Properties predicted by machine learning for materials that may not exist

Calculations on Al$_{0.5625}$Ga$_{0.4375}$As/In$_{0.3125}$Ga$_{0.6875}$As$_{0.125}$P$_{0.875}$ (substrate: Ge(110)) with ML-HSE06 + SOC (remark: this method failed a lab check) yield a valence band offset ΔE$_{v}$ (positive if lower in In$_{0.3125}$Ga$_{0.6875}$As$_{0.125}$P$_{0.875}$) of 0.06 eV.

Calculations on In$_{0.9375}$Ga$_{0.0625}$As/Al$_{0.0625}$Ga$_{0.9375}$As$_{0.0625}$Sb$_{0.9375}$ (substrate: GaSb(001)) with ML-HSE06 + SOC (remark: this method failed a lab check) yield a valence band offset ΔE$_{v}$ (positive if lower in Al$_{0.0625}$Ga$_{0.9375}$As$_{0.0625}$Sb$_{0.9375}$) of -0.50 eV.

With ML-HSE06 + SOC, we obtain for In$_{0.25}$Al$_{0.625}$Ga$_{0.125}$As$_{0.625}$P$_{0.375}$/In$_{0.125}$Ga$_{0.875}$As$_{0.9375}$P$_{0.0625}$ (substrate: In$_{0.5625}$Al$_{0.4375}$P(001)) (remark: this method failed a lab check) a valence band offset ΔE$_{v}$ (positive if lower in In$_{0.125}$Ga$_{0.875}$As$_{0.9375}$P$_{0.0625}$) of -0.48 eV.

With ML-HSE06 + SOC, we obtain for Al$_{0.4375}$Ga$_{0.5625}$As/Al$_{0.3125}$Ga$_{0.6875}$As (substrate: GaAs(110)) (remark: this method failed a lab check) a valence band offset ΔE$_{v}$ (positive if lower in Al$_{0.3125}$Ga$_{0.6875}$As) of -0.07 eV.

With ML-HSE06 + SOC, we obtain for GaAs/Zn0.875Mg0.125Se on GaAs(001) (remark: this method failed a lab check) a valence band offset ΔE$_{v}$ (positive if lower in Zn$_{0.875}$Mg$_{0.125}$Se) of 1.01 eV.

Calculations on Hg$_{0.5625}$Zn$_{0.4375}$S/In$_{0.25}$Al$_{0.625}$Ga$_{0.125}$As$_{0.1875}$P$_{0.8125}$ (substrate: MgS(001)) with ML-HSE06 + SOC (remark: this method failed a lab check) yield a valence band offset ΔE$_{v}$ (positive if lower in In$_{0.25}$Al$_{0.625}$Ga$_{0.125}$As$_{0.1875}$P$_{0.8125}$) of -0.34 eV.

Calculations on Si$_{0.875}$Ge$_{0.125}$/Si$_{0.25}$Ge$_{0.75}$ (substrate: Ge(110)) with ML-HSE06 + SOC (remark: this method failed a lab check) yield a valence band offset ΔE$_{v}$ (positive if lower in Si$_{0.25}$Ge$_{0.75}$) of -0.33 eV.

With ML-HSE06 + SOC, we obtain for Hg0.3125Cd0.6875Se/In0.625Al0.375As on InP(001) (remark: this method failed a lab check) a valence band offset ΔE$_{v}$ (positive if lower in In$_{0.625}$Al$_{0.375}$As) of -0.29 eV.

Calculations on Hg$_{0.625}$Zn$_{0.375}$S$_{0.8125}$Te$_{0.1875}$/Hg$_{0.3125}$Zn$_{0.6875}$Te (substrate: Zn$_{0.0625}$Cd$_{0.9375}$S(001)) with ML-HSE06 + SOC (remark: this method failed a lab check) yield a valence band offset ΔE$_{v}$ (positive if lower in Hg$_{0.3125}$Zn$_{0.6875}$Te) of -0.90 eV.

With ML-HSE06 + SOC, we obtain for Zn$_{0.8125}$Mg$_{0.1875}$Se$_{0.5625}$Te$_{0.4375}$/Al$_{0.5625}$In$_{0.4375}$As (substrate: GaAs(001)) (remark: this method failed a lab check) a valence band offset ΔE$_{v}$ (positive if lower in Al$_{0.5625}$In$_{0.4375}$As) of -0.20 eV.

With ML-HSE06 + SOC, we obtain for GaP/Al$_{0.5}$Ga$_{0.5}$As$_{0.125}$Sb$_{0.875}$ (substrate: InP(001)) (remark: this method failed a lab check) a valence band offset ΔE$_{v}$ (positive if lower in Al$_{0.5}$Ga$_{0.5}$As$_{0.125}$Sb$_{0.875}$) of -0.58 eV.

With ML-HSE06 + SOC, we obtain for In$_{0.375}$Ga$_{0.625}$As$_{0.3125}$P$_{0.6875}$/InAs$_{0.8125}$P$_{0.1875}$ (substrate: GaAs$_{0.875}$Sb$_{0.125}$(001)) (remark: this method failed a lab check) a valence band offset ΔE$_{v}$ (positive if lower in InAs$_{0.8125}$P$_{0.1875}$) of -0.45 eV.

Calculations on In$_{0.375}$Al$_{0.0625}$Ga$_{0.5625}$As/In$_{0.125}$Al$_{0.75}$Ga$_{0.125}$As (substrate: Al$_{0.5}$Ga$_{0.5}$As(001)) with ML-HSE06 + SOC (remark: this method failed a lab check) yield a valence band offset ΔE$_{v}$ (positive if lower in In$_{0.125}$Al$_{0.75}$Ga$_{0.125}$As) of 0.48 eV.

Calculations on Al$_{0.6875}$Ga$_{0.3125}$P/GaAs$_{0.375}$P$_{0.625}$ (substrate: GaP(001)) with ML-HSE06 + SOC (remark: this method failed a lab check) yield a valence band offset ΔE$_{v}$ (positive if lower in GaAs$_{0.375}$P$_{0.625}$) of -0.72 eV.

Calculations on GaAs$_{0.125}$P$_{0.875}$/Al$_{0.25}$Ga$_{0.75}$As (substrate: GaAs(001)) with ML-HSE06 + SOC (remark: this method failed a lab check) yield a valence band offset ΔE$_{v}$ (positive if lower in Al$_{0.25}$Ga$_{0.75}$As) of -0.09 eV.

With ML-HSE06 + SOC, we obtain for In0.5Ga0.5P/Zn0.25Mg0.75Se on Zn0.4375Cd0.5625Se(001) (remark: this method failed a lab check) a valence band offset ΔE$_{v}$ (positive if lower in Zn$_{0.25}$Mg$_{0.75}$Se) of 1.20 eV.

Calculations on In$_{0.1875}$Ga$_{0.8125}$As$_{0.5625}$P$_{0.4375}$/Ge$_{0.9375}$Sn$_{0.0625}$ (substrate: GaAs$_{0.75}$P$_{0.25}$(001)) with ML-HSE06 + SOC (remark: this method failed a lab check) yield a valence band offset ΔE$_{v}$ (positive if lower in Ge$_{0.9375}$Sn$_{0.0625}$) of -0.89 eV.

Calculations on Zn$_{0.5}$Cd$_{0.5}$Se/GaAs (substrate: GaSb(110)) with ML-HSE06 + SOC (remark: this method failed a lab check) yield a valence band offset ΔE$_{v}$ (positive if lower in GaAs) of -1.00 eV.

Calculations on In$_{0.125}$Al$_{0.5625}$Ga$_{0.3125}$As/In$_{0.75}$Ga$_{0.25}$As$_{0.375}$P$_{0.625}$ (substrate: InP(110)) with ML-HSE06 + SOC (remark: this method failed a lab check) yield a valence band offset ΔE$_{v}$ (positive if lower in In$_{0.75}$Ga$_{0.25}$As$_{0.375}$P$_{0.625}$) of 0.06 eV.

Calculations on In$_{0.75}$Al$_{0.25}$As/AlAs$_{0.9375}$Sb$_{0.0625}$ (substrate: AlSb(001)) with ML-HSE06 + SOC (remark: this method failed a lab check) yield a valence band offset ΔE$_{v}$ (positive if lower in AlAs$_{0.9375}$Sb$_{0.0625}$) of 0.04 eV.

With ML-HSE06 + SOC, we obtain for InAs$_{0.4375}$P$_{0.5625}$/AlAs$_{0.5625}$Sb$_{0.4375}$ (substrate: InP(001)) (remark: this method failed a lab check) a valence band offset ΔE$_{v}$ (positive if lower in AlAs$_{0.5625}$Sb$_{0.4375}$) of -0.11 eV.

With ML-HSE06 + SOC, we obtain for GaSb/InAs$_{0.0625}$P$_{0.9375}$ (substrate: InP(001)) (remark: this method failed a lab check) a valence band offset ΔE$_{v}$ (positive if lower in InAs$_{0.0625}$P$_{0.9375}$) of 1.22 eV.

With ML-HSE06 + SOC, we obtain for GaP$_{0.8125}$Sb$_{0.1875}$/Hg$_{0.25}$Zn$_{0.75}$S$_{0.125}$Se$_{0.875}$ (substrate: In$_{0.625}$Ga$_{0.375}$P(001)) (remark: this method failed a lab check) a valence band offset ΔE$_{v}$ (positive if lower in Hg$_{0.25}$Zn$_{0.75}$S$_{0.125}$Se$_{0.875}$) of 0.68 eV.

With ML-HSE06 + SOC, we obtain for In$_{0.875}$Al$_{0.125}$As$_{0.375}$P$_{0.625}$/GaAs$_{0.9375}$Sb$_{0.0625}$ (substrate: In$_{0.375}$Al$_{0.625}$As(001)) (remark: this method failed a lab check) a valence band offset ΔE$_{v}$ (positive if lower in GaAs$_{0.9375}$Sb$_{0.0625}$) of -0.43 eV.

With ML-HSE06 + SOC, we obtain for ZnTe/Zn$_{0.875}$Mg$_{0.125}$S$_{0.375}$Te$_{0.625}$ (substrate: InP(001)) (remark: this method failed a lab check) a valence band offset ΔE$_{v}$ (positive if lower in Zn$_{0.875}$Mg$_{0.125}$S$_{0.375}$Te$_{0.625}$) of 0.49 eV.

With ML-HSE06 + SOC, we obtain for Hg$_{0.25}$Zn$_{0.75}$Se$_{0.625}$Te$_{0.375}$/GaAs$_{0.0625}$Sb$_{0.9375}$ (substrate: InP(001)) (remark: this method failed a lab check) a valence band offset ΔE$_{v}$ (positive if lower in GaAs$_{0.0625}$Sb$_{0.9375}$) of -0.98 eV.

Calculations on Zn$_{0.5625}$Cd$_{0.4375}$Se/MgS$_{0.3125}$Se$_{0.6875}$ (substrate: Zn$_{0.625}$Cd$_{0.375}$Se(001)) with ML-HSE06 + SOC (remark: this method failed a lab check) yield a valence band offset ΔE$_{v}$ (positive if lower in MgS$_{0.3125}$Se$_{0.6875}$) of 0.99 eV.

With ML-HSE06 + SOC, we obtain for AlAs$_{0.125}$Sb$_{0.875}$/In$_{0.3125}$Al$_{0.6875}$As (substrate: AlAs(110)) (remark: this method failed a lab check) a valence band offset ΔE$_{v}$ (positive if lower in In$_{0.3125}$Al$_{0.6875}$As) of 0.87 eV.

Calculations on GaAs$_{0.8125}$Sb$_{0.1875}$/In$_{0.5}$Ga$_{0.5}$As$_{0.9375}$P$_{0.0625}$ (substrate: InAs(001)) with ML-HSE06 + SOC (remark: this method failed a lab check) yield a valence band offset ΔE$_{v}$ (positive if lower in In$_{0.5}$Ga$_{0.5}$As$_{0.9375}$P$_{0.0625}$) of 0.26 eV.

With ML-HSE06 + SOC, we obtain for In$_{0.1875}$Ga$_{0.8125}$N/Al$_{0.125}$Ga$_{0.875}$N (substrate: Al$_{0.3125}$Ga$_{0.6875}$N(10$\bar{1}$0)) (remark: this method failed a lab check) a valence band offset ΔE$_{v}$ (positive if lower in Al$_{0.125}$Ga$_{0.875}$N) of 0.34 eV.

With ML-HSE06 + SOC, we obtain for GaAs$_{0.5}$Sb$_{0.5}$/GaAs$_{0.75}$Sb$_{0.25}$ (substrate: In$_{0.0625}$Al$_{0.9375}$As(001)) (remark: this method failed a lab check) a valence band offset ΔE$_{v}$ (positive if lower in GaAs$_{0.75}$Sb$_{0.25}$) of 0.25 eV.

Calculations on In$_{0.375}$Ga$_{0.625}$As/In$_{0.125}$Al$_{0.875}$As$_{0.875}$P$_{0.125}$ (substrate: InP(001)) with ML-HSE06 + SOC (remark: this method failed a lab check) yield a valence band offset ΔE$_{v}$ (positive if lower in In$_{0.125}$Al$_{0.875}$As$_{0.875}$P$_{0.125}$) of 0.41 eV.